Estimates, from a fitted model

For each compound: ML-estimated ΔH_f [eV/atom]; ML-estimated atomic volume [Å³]
PaCa3C3Cl6: -1.75 23
Zr2U6V2Ge2C3: -0.45 17.5
Sr2PaCl9: -2.44 29
SeThTe [P4/nmm]: -1.71 28
TbAm3I3Cl9: -2.21 29
FeUNa2Cl2O10: -1.51 14.5
OsTh3Se3S4: -1.74 23
Th14Cu51 [P6/m]: -0.17 16.5
Np6YbLaSe3S15: -1.69 22
PaLi4O5 [I4/m]: -2.81 10.4
Ca2ScPaO6: -3.73 13.5
PuCaO3: -3.47 14.3